C$_6$H$_{12}$N$_2$O$_2$S (P$\bar{1}$, #2), oxygen vacancy, in the growth limit that most favours this defect / ML-r2SCAN with HSE06 band edges (remark: further charges may be stable) / formation energy with the Fermi level at midgap: 0.7 eV
Ba2Si3O8 (P21/c), B on Si's site, in the growth that favours it most / ML-r2SCAN with HSE06 band edges (remark: further charges may be stable) / formation energy with the Fermi level at midgap: 0.7 eV
BaSr$_3$Ti$_4$O$_{12}$ (I4mm, #107), substitutional platinum impurity at the titanium site / an ML model of the study of a defect (r2SCAN, against HSE06's band edges, with one trapped carrier's self-interaction removed) (remark: further charges may be stable) / defect formation energy (DFE) with E$_F$ at the center of the band gap, under defect-favoring growth conditions: 0.3 eV
ZnO (P63mc), N on O's site / an ML model of the study of a defect (r2SCAN, against HSE06's band edges) (remark: further charges may be stable) / defect formation energy (DFE) with E$_F$ at the center of the band gap, under defect-favoring growth conditions: 2.4 eV
LaTaO$_4$ (P2$_1$/c, #14), substitutional cobalt impurity at the tantalum site, in the growth limit that most favours this defect / ML-r2SCAN with HSE06 band edges (remark: further charges may be stable) / formation energy with the Fermi level at midgap: 1.1 eV
Bi$_3$O$_2$Te$_3$ (Cc, #9), lithium interstitial / an ML model of the study of a defect (r2SCAN+rVV10, against HSE06's band edges) (remark: further charges may be stable) / defect formation energy (DFE) with E$_F$ at the center of the band gap, under defect-favoring growth conditions: 1.0 eV
ZnAg$_3$ON$_3$ (P1, #1), substitutional titanium impurity at the silver site / an ML model of the study of a defect (r2SCAN, against HSE06's band edges) (remark: further charges may be stable) / defect formation energy (DFE) with E$_F$ at the center of the band gap, under defect-favoring growth conditions: 4.9 eV
Y$_3$Ga$_5$O$_{12}$ (Ia$\bar{3}$d, #230), nitrogen interstitial / an ML model of the study of a defect (r2SCAN, against HSE06's band edges, with one trapped carrier's self-interaction removed) (remark: further charges may be stable) / defect formation energy (DFE) with E$_F$ at the center of the band gap, under defect-favoring growth conditions: 5.9 eV